Surrogate-model predictions for known or invented materials:

formula, space group, functional, Ranganathan–Ostoja-Starzewski anisotropy index
Sn4Rh4Mg3, Immm, ML-r²SCAN, 1.39
ScSi6Ir4Au, F-43m, ML-r²SCAN, 0.39